Surrogate-model predictions

Calculations on P4/mmm NbRu(111) on Pnma GeSe(100) with ML-estimated r²SCAN+rVV10 (remark: this method failed a lab check: work of separation) yield an ideal work of separation of 2.79 J/m².
With ML-estimated r²SCAN+rVV10, we obtain for a ThNi₂ (101̄1) (P6/mmm)/ZnSiN₂ (100) (Pna2₁) junction (remark: this method failed a lab check: work of separation) an ideal work of separation of 3 J/m².
With ML-estimated r²SCAN+rVV10, we obtain for Fm-3m Pd(100) on R-3m CuRhO2(10-14) (remark: this method failed a lab check: work of separation) an ideal work of separation of 2.18 J/m².
Calculations on a Ta (100) (Im3̄m)/CrN (100) (Fm3̄m) junction with ML-estimated r²SCAN+rVV10 (remark: this method failed a lab check: work of separation) yield an ideal work of separation of 2.83 J/m².
Calculations on a TmAu (110) (Pm3̄m)/AuZn (110) (Pm3̄m) junction with ML-estimated r²SCAN+rVV10 yield an ideal work of separation of 2.49 J/m².
Calculations on Pm-3m TbMg(110) on P21/c Sr2B2O5(001) with ML-estimated r²SCAN+rVV10 (remark: this method failed a lab check: work of separation) yield an ideal work of separation of 1.13 J/m².
Calculations on a NbRu (101) (P4/mmm)/YSi₂ (101̄0) (P6/mmm) junction with ML-estimated r²SCAN+rVV10 yield an ideal work of separation of 3.44 J/m².
Calculations on Fd-3m ZrW2(100) on Fd-3m HfW2(100) with ML-estimated r²SCAN+rVV10 yield an ideal work of separation of 7.5 J/m².